1. Li2ZnSn4S7 in #12: ML-hybrid DFT (HSE06) estimated bandgap 0.53 eV
2. FrMoF6 in #71: ML-r2SCAN+U m_e* 18.6 mₑ
3. Au in #225, strontium dissolved at low concentration: ML-DFT (r2SCAN) ΔH_sol (elemental solute reference) -1.39 eV
4. Rb4Na4CrFeF12 in #164: ML-DFT (r2SCAN) m_e* 13.5 mₑ
5. ZrNbS4 in P2/m: ML-r2SCAN+rVV10 G 28.1 GPa
6. 2L-PbSb2S6: ML-r2SCAN+rVV10 (remark: this method failed a lab check) ideal work of separation 0.282 J/m^2
7. Gd2TaVSn2O12 in Pna21: ML-r2SCAN+rVV10 bulk elastic modulus 173 GPa
8. Co2MnAl(110) [Fm-3m] on a Cu2CdSnTe4(001) [I-42m] substrate: ML-r2SCAN+rVV10 with HSE06 band edges (remark: this method failed a lab check) n-type Schottky barrier height 0.32 eV
9. Mg2AlGe2P5 in #20, (310) surface plane, from the bulk band edges: ML-hybrid DFT (HSE06) E_vac − E_VBM 5.86 eV
10. AgNbTiO4 in #10: ML-r2SCAN+rVV10 G 36.9 GPa
11. Li3Ag3Br2Cl4 in #147: ML-DFT (r2SCAN) ε_∞ 3.51
12. Zn2SnO4(010) [Imma] [spinel (110)]/Hf3Ge2(110) [P4/mbm] interface: ML-r2SCAN+rVV10 (remark: this method failed a lab check) work of separation W_sep 4.65 J/m^2
13. Sr3Sc3TaSi2O14 in #150: ML-hybrid DFT (HSE06) ε_∞ 3.28
14. Ba11CdTe4O24 in #88: ML-r2SCAN+rVV10 m_e* 0.52 mₑ
15. Ca4Zn2AsPPd in #99: ML-DFT (r2SCAN) bulk elastic modulus 53 GPa
16. MgGeO3 in #161, (11-26) surface plane: ML-r2SCAN+rVV10 E_surf 1.92 J/m^2
17. In0.375Al0.375Ga0.25P0.9375Sb0.0625–GaAs1−xSbx (x = 0.5) heterointerface, coherently strained to (001)-oriented Si0.5Ge0.5: ML-HSE06 with spin–orbit coupling (remark: this method failed a lab check) conduction-band edge of GaAs0.5Sb0.5 above that of In0.375Al0.375Ga0.25P0.9375Sb0.0625 0.08 eV
18. PdCoO2(01-15) [R-3m] on a Ca4Al6O13(100) [I-43m] substrate: ML-r2SCAN+rVV10 with HSE06 band edges (remark: this method failed a lab check) n-type Schottky barrier height 2.33 eV
19. Ca11Mg2Si10 in #12, neutral Ca vacancy defect (Vac_Ca), at the Ca-rich extreme: ML-DFT (r2SCAN) formation energy 1.77 eV
20. BiTa3S6 in P6322: ML-DFT (r2SCAN) E_form -1.10 eV atom⁻¹
21. CuPdBrCl4 in #5: ML-r2SCAN+U+rVV10 G 11.5 GPa
22. C5H11NO5 in #9: ML-DFT (r2SCAN) m_e* 7.4 mₑ
23. amorphous SiO2/HfO2 gate stack with 50% Ac–50% Ta oxide dipole layer: ML-DFT (r2SCAN) (remark: a learned potential made the glass; this method failed a lab check; the HfO2 is largely crystalline) ΔV_th -0.376 V
24. non-crystalline germanium aluminum oxynitride (Al/(Ge+Al) = 0.24, N/(N+O) = 0.12): ML-r2SCAN+rVV10 (remark: a learned potential made the glass) E_form -1.84 eV atom⁻¹